Neural-network predictions for possibly hypothetical materials (not simulated directly)

When a-Si–B–Al–O–N (25.9 at.% Si, 11.7 at.% B, 4.2 at.% Al, 23.9 at.% O and 34.4 at.% N) is calculated with ML-r2SCAN+rVV10 (remark: a learned potential made the glass), the Young's modulus is 157 GPa.
When a-Ta18.2Ba18.2O63.6 is calculated with ML-r2SCAN+rVV10 (remark: a learned potential made the glass), the Young's modulus is 52.8 GPa.